Predictions of a model fitted to DFT for possibly hypothetical materials

Nb4AlMn (P4/mmm) was studied in ML-r2SCAN, where its shear modulus μ equals 67 GPa.

a-HfO₂ with a TiSi overlayer was studied in ML-r2SCAN (remark: a learned potential made the glass), where its work of adhesion W_ad for rigid separation equals 2.3 J/m².

Within ML-r2SCAN+rVV10, C₄₄Ta₅₆ glass (2.342 g/cc) (remark: a learned potential made the glass) is found to have a ΔE_form of -0.2 eV per atom.

Within ML-r2SCAN, the TiCr₂/BP (001) interface is found to have an interfacial energy per unit area (γ_int) of 0.8 J/m².

Mn substituting for vanadium in V₃BiSr₂O₁₁ (P-1) was studied in ML-HSE06 (remark: further charges may be stable), where its (0/-) defect level above the top of the valence band equals 2.4 eV.

Within ML-r2SCAN, a-SiO₂ with an AlCu overlayer (remark: a learned potential made the glass) is found to have a work of adhesion W_ad for rigid separation of 0.5 J/m².

Within ML-r2SCAN, Ta₄ZrHf₃N₁₂ (C2/m) is found to have a shear modulus μ of 119 GPa.

Within ML-r2SCAN, a neutral Pt vacancy in Pt3Mn2 (P63/mmc) (Pt-rich) is found to have a formation enthalpy of 1.5 eV.

PbCuLa (P-62m) was studied in ML-r2SCAN, where its ρ(300 K) equals 59 micro-ohm cm.

Within ML-r2SCAN, a (111)-oriented surface of Sn₂Ti₅H₈ (Cmmm) is found to have a WF of 4.1 eV.

Within ML-r2SCAN+rVV10 with HSE06 band edges, a Bi vacancy in BiLi₇Se₂ (C2/m) (in the growth regime where the defect forms most readily) (remark: further charges may be stable) is found to have a formation energy (E_F = E_g/2) of 1.0 eV.

AlLiO₂ (I-42d) was studied in ML-HSE06 (remark: without LO-TO splitting), where its highest-frequency Γ mode without LO–TO splitting equals 800 cm-1.

Within ML-r2SCAN, TiRh3 on Ga2AsSb(001) is found to have an interfacial energy per unit area (γ_int) of 0.3 J/m².

The (0001) surface of KAcO2 (R-3m) was studied in ML-r2SCAN, where its ionization energy equals 1.9 eV.

FeAl2S4 (Ibam) was studied in ML-r2SCAN+U, with HSE06's ε∞, where its total (electronic + ionic) dielectric constant equals 8.

InP0.875Sb0.125/In0.125Al0.875Sb on InAs(110) was studied in ML-HSE06 + SOC (remark: this method failed a lab check), where its CBO (second layer − the first layer) equals 1.0 eV.